Properties predicted by machine learning for materials that may not exist

We ran ML-r2SCAN with HSE06's shift on amorphous silicon lithium oxynitride (Li/(Si+Li) = 0.3, N/(N+O) = 0.16) (remark: a learned potential made the glass; this method failed a lab check) and found that its estimated optical gap E$_{opt}$ from Tauc extrapolation is 6.03 eV.
We ran ML-r2SCAN with HSE06's shift on a-Sb$_{0.06}$Te$_{0.85}$Se$_{0.09}$ (remark: a learned potential made the glass; this method failed a lab check) and found that its estimated optical gap E$_{opt}$ from Tauc extrapolation is 0.48 eV.
When a-Sn$_{0.56}$Si$_{0.24}$In$_{0.14}$Zn$_{0.06}$O$_{1.87}$ is calculated with ML-r2SCAN with HSE06's shift (remark: a learned potential made the glass; this method failed a lab check), the estimated optical gap E$_{opt}$ from Tauc extrapolation is 2.79 eV.
When a-Sn$_{0.82}$In$_{0.13}$Hf$_{0.05}$O$_{1.94}$ is calculated with ML-r2SCAN with HSE06's shift (remark: a learned potential made the glass; this method failed a lab check), the estimated optical gap E$_{opt}$ from Tauc extrapolation is 2.31 eV.
When a-Ta$_{0.51}$Nb$_{0.24}$Ti$_{0.25}$O$_{2.375}$ is calculated with ML-r2SCAN with HSE06's shift (remark: a learned potential made the glass; this method failed a lab check), the estimated optical gap E$_{opt}$ from Tauc extrapolation is 4.27 eV.
When amorphous In96Se4 oxide is calculated with ML-r2SCAN with HSE06's shift (remark: a learned potential made the glass; this method failed a lab check), the estimated optical gap E$_{opt}$ from Tauc extrapolation is 2.00 eV.
We ran ML-r2SCAN with HSE06's shift on a-Ga$_{0.19}$Si$_{0.24}$Se$_{0.57}$ (remark: a learned potential made the glass; this method failed a lab check) and found that its estimated optical gap E$_{opt}$ from Tauc extrapolation is 1.96 eV.
When amorphous hafnium aluminum oxynitride (Al/(Hf+Al) = 0.12, N/(N+O) = 0.35) is calculated with ML-r2SCAN with HSE06's shift (remark: a learned potential made the glass; this method failed a lab check), the estimated optical gap E$_{opt}$ from Tauc extrapolation is 3.60 eV.